Surrogate-model predictions for possibly hypothetical materials (not simulated directly)

crystal  symmetry  system  theory  remark  result
Ga₂O₃ (gallium oxide)  C2/m, monoclinic  Ti_Ga defect  ML-r2SCAN with HSE06 band edges  further charges may be stable  transition level ε(0/+) measured from the VBM 3.6 eV
Ga₃Cu₂Hf₂  I4/mmm, tetragonal  -  ML-r2SCAN  -  bulk resistivity at room temperature 19 uOhm cm
AuBa₅  C2/m, monoclinic  -  ML-r2SCAN  -  bulk modulus B 10 GPa
yttrium gallium aluminum oxynitride glass (Ga/(Y+Ga+Al) = 0.36, Al/(Y+Ga+Al) = 0.22, N/(N+O) = 0.06)  -  -  ML-r2SCAN  a learned potential made the glass  estimated electronic band gap taking tail states into account 3.4 eV
Si₀.₆₂Ta₀.₃₂Al₀.₀₆O₂.₁₃ glass  -  -  ML-r2SCAN  a learned potential made the glass  estimated electronic band gap taking tail states into account 3.9 eV
BiAuCa(10-18) slab  P6₃mc, hexagonal  -  an ML model of the study of adsorption in HSE06 (starting from r2SCAN's structures)  -  adsorption energy E_ads of CO calculated with the HSE06 hybrid functional -0.5 eV
C2/m Ni3Sn4(100) on C2/c SrAl4O7(001)  -  -  ML-r2SCAN+rVV10 with HSE06 band edges  this method failed a lab check  n-type barrier height 2.2 eV
Hf₃GeO₈  P2, monoclinic  Cl_O defect  ML-r2SCAN with HSE06 band edges  further charges may be stable  transition level ε(−/0) measured from the VBM 4.8 eV
Ga₅Al₁₀As₁₂N₃  Pm, monoclinic  -  ML-HSE06  -  estimated band gap Eg 1.2 eV
Li₃PO₄ (110) (lithiophosphate structure) covered by Ir (111)  -  -  ML-r2SCAN+rVV10 with HSE06 band edges  -  n-type barrier height 5.1 eV
U₂CeRb₃N₆  C2/m, monoclinic  -  ML-r2SCAN  -  electron effective mass m* 9 m₀
orthorhombic SrZrO₃ (001) covered by antifluorite Mg₂Si (110)  -  -  ML-r2SCAN+rVV10 with HSE06 band edges  -  Ev(Mg₂Si) - Ev(SrZrO₃) 4.3 eV